Neural-network predictions.

Compound; Symmetry; Theory; Estimated band gap [eV]
TiLi₂Cs₂S₄; P4₂/mcm; ML-r2SCAN+rVV10; 2.62